the zinc scandium oxide Zn2Sc2O5 in #160 was studied in ML-DFT-r2SCAN, where its shear elastic modulus equals 55 GPa. Within ML-DFT-r2SCAN, the silver lutetium oxide Ag5Lu2O6 in #162 is found to have a bulk modulus of 111 GPa. Within ML-DFT-r2SCAN, Tl(BF4)F in #2 is found to have a hole eff. mass of 4.5 m₀. Si6Hf in #166 was studied in ML-DFT-r2SCAN, where its enthalpy of formation equals -0.05 eV atom⁻¹. Sb incorporated on the S sublattice in gallium sulfide GaS in #160 (at the chemical potential limit most favorable to the defect) was studied in ML-r2SCAN+rVV10 with HSE06 band edges (remark: further charges may be stable), where its energy of defect formation with the Fermi level at the gap centre equals 0.92 eV. Within ML-DFT-r2SCAN, ZnGa2B28 in P1 is found to have an electron effective mass of 0.76 m₀. Within ML-DFT-PBEsol, the magnesium barium nickel hydride MgBaNi2H6 in #225 is found to have a bulk resistivity at room temperature of 6.4 μΩ·cm. Within ML-DFT (LDA), Ga4As3 in Immm is found to have an enthalpy of formation of -0.12 eV atom⁻¹.